Surrogate-model predictions

crystal  functional  remark  result
P-6m2 TaN(11-20) on Pm-3m ScPt3(111)  surrogate r2SCAN+rVV10  -  ideal work of separation (W_sep) 4.49 J m-2
Mg (0001)/PtSn (10-10)  surrogate r2SCAN+rVV10  -  ideal work of separation (W_sep) 1.65 J m-2
ZnO (10-10)/IrF3 (01-12)  surrogate r2SCAN+rVV10  -  ideal work of separation (W_sep) 1.41 J m-2
Mg (10-10)/Si2N2O (110)  surrogate r2SCAN+rVV10  this method failed a lab check: work of separation  ideal work of separation (W_sep) 1.88 J m-2
ZrGe2 (010)/TiGa3 (101)  surrogate r2SCAN+rVV10  -  ideal work of separation (W_sep) 2.7 J m-2
Pd2B (010)/TaTe4 (100)  surrogate r2SCAN+rVV10  -  ideal work of separation (W_sep) 1.28 J m-2
Co(0001) on TiO2-ended BaTiO3(001) (cubic perovskite structure)  surrogate r2SCAN+rVV10  this method failed a lab check: a work of adhesion's change between two substrates  separation work 1.76 J m-2
Ac (100)/BaSrTi2O6 (110) [perovskite (100)]  surrogate r2SCAN+rVV10  this method failed a lab check: work of separation  ideal work of separation (W_sep) 2.85 J m-2
Pnnm FeAs2(001) on Pm-3m BaSnO3(110)  surrogate r2SCAN+rVV10  -  ideal work of separation (W_sep) 1.56 J m-2
PrScO3 (100)/NiFe2O4 (100) [spinel (110)]  surrogate r2SCAN+rVV10  -  ideal work of separation (W_sep) 2.72 J m-2
HoMg (100)/In (110)  surrogate r2SCAN+rVV10  -  ideal work of separation (W_sep) 2.31 J m-2
Ir (100)/TiSe (10-10)  surrogate r2SCAN+rVV10  -  ideal work of separation (W_sep) 3.62 J m-2
CrSb (0001)/AgScO2 (0001)  surrogate r2SCAN+rVV10  this method failed a lab check: work of separation  ideal work of separation (W_sep) 2.52 J m-2
HgCdTe2 (100) [zincblende (110)]/K2S (110)  surrogate r2SCAN+rVV10  -  ideal work of separation (W_sep) 0.39 J m-2
Fm-3m Pb(100) on I41/a BaMoO4(001)  surrogate r2SCAN+rVV10  this method failed a lab check: work of separation  ideal work of separation (W_sep) 0.33 J m-2
Ni (111)/Nb3B2 (110)  surrogate r2SCAN+rVV10  -  ideal work of separation (W_sep) 4.73 J m-2
LaPd3 (100)/CoPt (001)  surrogate r2SCAN+rVV10  -  ideal work of separation (W_sep) 3.95 J m-2
NdMg2 (110)/CaCrO4 (101)  surrogate r2SCAN+rVV10  this method failed a lab check: work of separation  ideal work of separation (W_sep) 3.02 J m-2
Zr5Ge3 (0001)/NiTe2 (0001)  surrogate r2SCAN+rVV10  -  ideal work of separation (W_sep) 2.5 J m-2
NbP (101)/Ga3PO7 (11-20)  surrogate r2SCAN+rVV10  this method failed a lab check: work of separation  ideal work of separation (W_sep) 2.23 J m-2
Cr3C2 (001)/SrNbO3 (100)  surrogate r2SCAN+rVV10  -  ideal work of separation (W_sep) 2.93 J m-2
CuAl2 (211)/RbO (011)  surrogate r2SCAN+rVV10  this method failed a lab check: work of separation  ideal work of separation (W_sep) 0.5 J m-2
Pd3Sn (110)/Na2Te (110)  surrogate r2SCAN+rVV10  this method failed a lab check: work of separation  ideal work of separation (W_sep) 1.22 J m-2
BaAl2O4 (0001)/MgAl2C2 (0001)  surrogate r2SCAN+rVV10  -  ideal work of separation (W_sep) 1.72 J m-2